formula & theory & remark & valence offset (film less substrate) [eV] \\
\hline
P63/mmc K3Bi(10-11) on P63/mmc MoSe2(0001), fit 2 & ML-r2SCAN+rVV10 with HSE06 band edges & - & 1.03 \\
selenium dioxide (100) with a tin tungstate (010) overlayer & ML-r2SCAN+rVV10 with HSE06 band edges & - & 3.53 \\
P3121 AlAsO4(0001) on I4/mmm Na4OI2(001) & ML-r2SCAN+rVV10 with HSE06 band edges & - & -3.82 \\
zinc cyanamide (110) with a Cu$_{2}$HgSiTe$_{4}$(001) overlayer & ML-r2SCAN+rVV10 with HSE06 band edges & - & 2.48 \\
R3m GeTe(11-20) on I41/amd ZrSiO4(100) & ML-r2SCAN+rVV10 with HSE06 band edges & - & 4.50 \\
titanium disulfide (0001) with a zirconium germanate (112) overlayer & ML-r2SCAN+rVV10 with HSE06 band edges & - & -2.49 \\
Fd-3m C(100) on I-42d CuGaS2(110) & ML-r2SCAN+rVV10 with HSE06 band edges & - & 0.08 \\
osmium diphosphide (101) with a zinc telluride (110) overlayer, coincidence cell 2 & ML-r2SCAN+rVV10 with HSE06 band edges & - & -0.25 \\
silicon(110) with a thulium oxyiodide (001) overlayer, coincidence cell 3 & ML-r2SCAN+rVV10 with HSE06 band edges & 4f levels left out & -1.48 \\
Bi$_{2}$Se$_{3}$O$_{10}$(100) with an aluminum nitride (11-20) overlayer & ML-r2SCAN+rVV10 with HSE06 band edges & - & 1.04 \\
cesium chloride (100) with a zinc germanium arsenide (101) overlayer & ML-r2SCAN+rVV10 with HSE06 band edges & - & 2.77 \\
barium antimonate (11-20) with a magnesium fluoride (110) overlayer & ML-r2SCAN+rVV10 with HSE06 band edges & - & -1.82 \\
silicon(110) with a Bi$_{2}$Al$_{4}$O$_{9}$(001) overlayer, coincidence cell 2 & ML-r2SCAN+rVV10 with HSE06 band edges & - & -2.11 \\
P-3m1 SrZn2As2(10-11) on Fd-3m Si(111), fit 2 & ML-r2SCAN+rVV10 with HSE06 band edges & - & 0.15 \\
cesium tellurium chloride (110) with a lithium fluoride (100) overlayer & ML-r2SCAN+rVV10 with HSE06 band edges & - & -2.73 \\
KHgF$_{3}$(100) with a gallium(II) sulfide (0001) overlayer & ML-r2SCAN+rVV10 with HSE06 band edges & - & -0.26 \\
SiGe(110) with a Bi$_{2}$Te$_{2}$S(0001) overlayer & ML-r2SCAN+rVV10 with HSE06 band edges & - & -0.55 \\
Pnma BaBr2(100) on Fm-3m BaF2(111) & ML-r2SCAN+rVV10 with HSE06 band edges & - & 2.41 \\
antimony selenide (100) with a tetragonal zirconia(101) overlayer & ML-r2SCAN+rVV10 with HSE06 band edges & - & -2.50 \\
Fm-3m HfO2(110) on P-3m1 BaMg2As2(0001) & ML-r2SCAN+rVV10 with HSE06 band edges & - & -3.24 \\
Sr$_{3}$Lu$_{2}$O$_{6}$(001) [I4/mmm] with a hexagonal molybdenum ditelluride (0001) overlayer & ML-r2SCAN+rVV10 with HSE06 band edges & - & 0.55 \\
Ba$_{2}$ZnN$_{2}$(001) with a tetragonal zirconia(100) overlayer & ML-r2SCAN+rVV10 with HSE06 band edges & - & -2.90 \\
magnesium oxide (100) with a barium antimonate (10-11) overlayer & ML-r2SCAN+rVV10 with HSE06 band edges & - & -1.07 \\
I-42d AgAlSe2(101) on P63/mmc LiO(10-12) & ML-r2SCAN+rVV10 with HSE06 band edges & - & 1.51 \\
rhombohedral indium monoselenide (0001) with a platinum tetrafluoride (110) overlayer & ML-r2SCAN+rVV10 with HSE06 band edges & - & -1.91 \\
P42/nmc ZrO2(001) on Pm-3m Sr3BiN(110) & ML-r2SCAN+rVV10 with HSE06 band edges & - & -5.29 \\
tetragonal hafnium oxide (101) with a SrMg$_{2}$As$_{2}$(10-11) overlayer & ML-r2SCAN+rVV10 with HSE06 band edges & - & 3.95 \\
iron diselenide (010) with a silicon(111) overlayer & ML-r2SCAN+rVV10 with HSE06 band edges & - & 0.22 \\
RbSmS$_{2}$(10-14) with a magnesium oxide (100) overlayer & ML-r2SCAN+rVV10 with HSE06 band edges & 4f levels left out & -1.19 \\
P63/mmc LaSeF(0001) on F-43m ZnS(110) & ML-r2SCAN+rVV10 with HSE06 band edges & - & 0.78 \\
lead sulfide (100) with a cuprous oxide (110) overlayer & ML-r2SCAN+rVV10 with HSE06 band edges & - & -0.17 \\
Fm-3m NaBr(100) on P-4m2 Ga2AsP(001) [zincblende (100)] & ML-r2SCAN+rVV10 with HSE06 band edges & - & -2.84 \\